Estimated by a model fitted to DFT

Q: What does ML-predicted r2SCAN+rVV10 give for a film of TaB2(10-12) on RbI(110) (remark: this method failed a lab check: work of separation)?
A: The separation work is 0.71 J m-2.